ML-r²SCAN+rVV10 predicts that hexagonal WS2(0001)/monoclinic Nb6C5(110) (remark: this method failed a lab check) has a work of separation of 1.29 J/m².

ML-r²SCAN+rVV10 predicts that orthorhombic Bi2MoO6(120)/orthorhombic CaBr2(100) (remark: this method failed a lab check) has a work of separation of 0.61 J/m².

ML-r²SCAN+rVV10 predicts that orthorhombic TiGe2(010)/D8m W5Si3(100) (remark: this method failed a lab check) has a work of separation of 2.59 J/m².

ML-r²SCAN+rVV10 predicts that R-3m Ba2NF(10-14) on P-4m2 InGaAs2(100) [zincblende (110)] (remark: this method failed a lab check) has a work of separation of 0.86 J/m².

ML-r²SCAN+rVV10 predicts that orthorhombic NiSi(001)/rhombohedral SrSn2As2(0001) (remark: this method failed a lab check) has a work of separation of 1.03 J/m².

ML-r²SCAN+rVV10 gives cubic NdSe(100)/orthorhombic V3B4(001) (remark: this method failed a lab check) a work of separation of 2.06 J/m².

ML-r²SCAN+rVV10 predicts that orthorhombic Y3Ge5(010)/cubic BaF2(111) (remark: this method failed a lab check) has a work of separation of 0.78 J/m².

ML-r²SCAN+rVV10 predicts that orthorhombic LaOS(201)/orthorhombic Al2TiO5(010) (remark: this method failed a lab check) has a work of separation of 1.09 J/m².

ML-r²SCAN+rVV10 predicts that hexagonal NdGa2(10-11)/cubic TiC(100) (remark: this method failed a lab check) has a work of separation of 1.91 J/m².

ML-r²SCAN+rVV10 predicts that tetragonal CoGa3(111)/rhombohedral Bi2Te2S(0001) (remark: this method failed a lab check) has a work of separation of 0.65 J/m².

ML-r²SCAN+rVV10 predicts that R-3c Ga2O3(0001) on F-43m ZnS(111)A (remark: this method failed a lab check) has a work of separation of 1.32 J/m².

ML-r²SCAN+rVV10 predicts that 3C-Ag(110)/full-Heusler Co2MnGe(100) (remark: this method failed a lab check) has a work of separation of 2.76 J/m².